# Learned estimates of DFT results (not simulated directly)

1. Sc3CuB3Pd9Rh (space group #221): ML-r²SCAN predicted band gap 0.00 eV
2. Ni3Sb2O8 (space group #77): ML-r²SCAN+U (remark: without LO-TO splitting) highest phonon wavenumber at q = 0 (without LO–TO splitting) 741 1/cm
3. monolayer arsenene/Co(10-10): ML-r²SCAN+rVV10 unrelaxed interfacial cleavage energy 2.03 J/m²
4. F-43m InAs(110) on Fm-3m HfN(100): ML-r²SCAN+rVV10 (remark: this method failed a lab check) W_sep 1.39 J/m²
5. In0.1875Al0.0625Ga0.75As/In0.0625Al0.9375As0.75P0.25 on GaAs(001): ML-HSE06 + SOC (remark: this method failed a lab check) valence band step from In0.0625Al0.9375As0.75P0.25 to In0.1875Al0.0625Ga0.75As 0.66 eV
6. Al2ScN3 (space group #36), (310) slab, from the bulk band edges: ML-HSE06 ionization potential 5.51 eV
7. HgRe3ScKCl15 (space group #149): ML-HSE06 predicted band gap 1.69 eV
8. Fe2TlAgBr8 (space group #2): ML-r²SCAN+U+rVV10 valence-band hole effective mass 4.2 m₀